Machine-learning estimates for materials that may not exist.

1. I12 K2 La6 Os1 (space group P2_1/c): ML-r²SCAN and r²SCAN+rVV10 ε∞ 5.9
2. Hf1 Mg1 S3 (space group R-3): ML-HSE06 hybrid DFT ε∞ 6.3
3. Lu2 Se4 Zn1 (space group P6_3mc): ML-r2SCAN meta-GGA ε∞ 6.6
4. O8 Rb3 V2 Y1 (space group P-3m1): ML-HSE06 hybrid DFT ε∞ 3.0
5. La1 P1 Se1 Sr1 (space group R3m): ML-HSE06 hybrid DFT ε∞ 7.1
6. O4 Pb2 Pt1 (space group Pnma): ML-HSE06 hybrid DFT ε∞ 6.3
7. Lu1 O11 Rb3 V2 W1 (space group P2_1/c): ML-HSE06 hybrid DFT ε∞ 3.1
8. Cu1 Mg14 O16 V1 (space group P4/mmm): ML-r²SCAN+U and HSE06 ε∞ 3.4